Surrogate-model predictions

When the Ge_Ga-V_Ga pair in zinc-blende GaAs is calculated with ML-HSE06, the binding energy at E_F = mid-gap is 0.9 eV.

When Ta at a Zn site paired with a Ni_i interstitial in zinc-blende ZnTe is calculated with ML-HSE06, the complex binding energy with E_F at the conduction band's bottom is 0.36 eV.

We ran estimated HSE06 on P on Si's site next to Pd on C's site in 4H-SiC and found that its binding energy of the pair in charge state -1 is 1.86 eV.

When substitutional phosphorus on the scandium sublattice beside carbon substituting for scandium in cubic Sc2O3 [Ia-3] is calculated with ML-predicted HSE06 (remark: shallow levels aren't counted), the location of ε(+4/+3) above the valence band edge is 0.1 eV.

We ran surrogate r2SCAN on substitutional Mo on the In sublattice diffusing with a In vacancy [-2] in InP [F-43m] (zinc-blende) and found that its migration barrier is 1.98 eV.

We ran ML-estimated DFT-r2SCAN on interstitial vanadium diffusion in zinc blende BAs (doubly positive) and found that its migration barrier is 2.7 eV.

We ran surrogate HSE06 hybrid DFT on a complex of interstitial lithium and interstitial vanadium in beta-gallium oxide (remark: shallow levels aren't counted) and found that its trap level Et − Ev (3+/4+) is 1.63 eV.

We ran ML-HSE06 on substitutional Mn on the Si site with substitutional Sn on the Si site as its nearest neighbour in hafnon (HfSiO4) and found that its equilibrium binding energy at the valence band's top is -0.23 eV.

When the C_i defect in the first coordination shell of a single Ge atom replacing Si in orthorhombic Si2N2O is calculated with ML-predicted HSE06, the reaction energy gain for Ge_Si(-2) + C_i(-2) → Ge_Si–C_i(-4) is -1.59 eV.

We ran estimated r2SCAN on vacancy-mediated S_Te (V_Te partner) carrying total charge +2 in CdTe [F-43m] (zinc-blende) and found that its long-range migration barrier is 1.12 eV.

We ran surrogate HSE06 hybrid DFT on interstitial K next to interstitial vanadium (V, which isn't a vacancy) in monoclinic ZrO2 [P21/c] (remark: shallow levels aren't counted) and found that its transition level above valence band (+3/+2) is 2.99 eV.

We ran ML-estimated r2SCAN on the Cr interstitial, q = 0 in α-Al2O3 and found that its migration barrier is 2.92 eV.

When the nearest-neighbour pair of Y substituting for Hf and a single Be atom replacing Zr in HfZrO4 [Pc] (an ordered alloy) is calculated with surrogate HSE06, the binding energy (positive if they attract) (between neutral defects) is 1.45 eV.

When Mn on Si's site next to Se on Ge's site in zinc-blende SiGe (an ordered alloy) is calculated with estimated HSE06 (remark: shallow levels aren't counted), the location of ε(0/-1) above the valence band edge is 1.04 eV.

When the I_N-Zr_Ga complex in wurtzite GaN is calculated with surrogate HSE06, the pair binding energy (I_N(+2) + Zr_Ga(+1) → I_N–Zr_Ga(+3)) is -0.94 eV.

When the Fe_Hf-Sc_Hf pair in monoclinic HfO2 is calculated with estimated HSE06, the complex binding energy with E_F at mid-gap is -0.17 eV.

We ran ML-predicted HSE06 on Be at a site normally held by Zn and the V_Zn defect side by side in wurtzite ZnO (remark: shallow levels aren't counted) and found that its transition level for +1/0 relative to the VBM is 0.35 eV.

When F on the Ti site paired with a Ti vacancy in rock-salt TiC is calculated with ML-estimated r2SCAN, the energy barrier for diffusion (excluding formation) is 5.2 eV.

When Cl on N's site next to Zn on B's site in bulk hexagonal BN is calculated with surrogate HSE06, the association energy for Cl_N(0) + Zn_B(-1) → Cl_N–Zn_B(-1) is 1.42 eV.

When the nearest-neighbour configuration of Se at a site normally held by N and the Al_i defect in wurtzite AlN is calculated with ML-estimated HSE06, the binding energy at E_F = the conduction band's bottom is 1.27 eV.

When the nearest-neighbour pair of the F_i defect and one Cl atom in an interstitial position in c-Si is calculated with ML-HSE06, the binding energy (positive if they attract) (between neutral defects) is 1.94 eV.

We ran surrogate HSE06 on Sn on Si's site next to interstitial C in α-quartz SiO2 [P3221] (remark: shallow levels aren't counted) and found that its +2/+1 charge-state transition energy above the VBM is 2.08 eV.

We ran ML-estimated HSE06 on Se on O's site next to a vacancy of Ga in InGaZnO4 [P2/m] (an ordered alloy) and found that its binding energy (positive if they attract) (Fermi level at mid-gap) is 3.99 eV.

We ran surrogate HSE06 on Mn at an interstitial site in the first coordination shell of the Ca_Ga substitutional defect in cubic GaSb and found that its fixed-charge binding energy for Ca_Ga(-1) + Mn_i(0) → Ca_Ga–Mn_i(-1) is 0.21 eV.